# ML estimates for known or invented materials (not calculations)

| Formula | Space group | System | Theory | Surface formation energy [J/m^2] |
|---|---|---|---|---|
| BaReO4 | I41/a | (001) surface | ML-r2SCAN | 0.40 |
| (31$\bar{1}$)-oriented monoclinic BaSrGe$_3$Sb$_2$O$_2$ surface | C2/m | - | ML-r2SCAN+rVV10 | 0.67 |
| (10$\bar{1}$4)-oriented rhombohedral Mg$_2$Zn$_3$Te$_5$ surface | R3 | - | ML-r2SCAN+D3 | 0.36 |
| Ba2PdP | I41/amd | (001) surface | ML-r2SCAN+rVV10 | 0.47 |
| (111)-oriented tetragonal Ta$_3$GeB$_4$Mo$_3$C surface | P4/mmm | - | ML-r2SCAN | 2.14 |
| (210)-oriented orthorhombic K$_2$WS$_4$ surface | Pnma | - | ML-r2SCAN+rVV10 | 0.27 |
| (1$\bar{1}$0)-oriented triclinic Bi$_8$NbV$_7$O$_{32}$ surface | P1 | - | ML-r2SCAN | 0.50 |
| Li4Sc3Zr7Ni8Co3Sn6Sb4 | P2 | (10-1) surface | ML-r2SCAN | 1.70 |
| (11$\bar{2}$2)-oriented hexagonal ErHSe surface | P$\bar{6}$m2 | - | ML-r2SCAN | 1.11 |
| (100)-oriented orthorhombic Na$_2$GeSe$_3$ surface | Cmc2$_1$ | - | ML-r2SCAN | 0.19 |
| (01$\bar{2}$)-oriented triclinic AgBi$_2$CuCl$_8$ surface | P1 | - | ML-r2SCAN | 0.13 |
| monoclinic SrVO$_2$(AsO$_4$) | P2$_1$/c | (001) slab | ML-r2SCAN | 0.58 |
| (11$\bar{2}$0)-oriented rhombohedral Ca$_3$Sc$_3$TlGeN$_2$ surface | R$\bar{3}$m | - | ML-r2SCAN+rVV10 | 1.28 |
| (01$\bar{1}$1)-oriented trigonal LiZr$_2$Ta$_2$C$_3$O$_2$ surface | P3m1 | - | ML-r2SCAN | 1.54 |
| (110)-oriented cubic Ti$_4$MnPd$_4$Pt$_5$ surface | P$\bar{4}$3m | - | ML-r2SCAN | 1.95 |
| (310)-oriented orthorhombic Li$_2$AgH$_3$ surface | Cmc2$_1$ | - | ML-r2SCAN+rVV10 | 0.53 |
| Hg4MnTe4Se | I-4 | (100) surface | ML-r2SCAN | 0.20 |
| (001)-oriented monoclinic KEuGe$_2$O$_6$ surface | C2/c | - | ML-r2SCAN | 0.82 |
| (11$\bar{1}$)-oriented triclinic Y$_8$Sc$_7$IrO$_{24}$ surface | P$\bar{1}$ | - | ML-r2SCAN | 1.44 |
| SnCaN₂(0001) surface | R3̄m | - | ML-r2SCAN | 1.78 |
| Ba4URu4 | C2/m | (203) surface | ML-r2SCAN | 0.37 |
| (131)-oriented monoclinic Sc$_3$Ag$_4$Al$_2$ surface | C2/m | - | ML-r2SCAN | 1.27 |
| (100)-oriented cubic Ca surface | Im$\bar{3}$m | - | ML-r2SCAN | 0.48 |
| Ga2HfO5 | P-1 | (101) surface | ML-r2SCAN+rVV10 | 1.39 |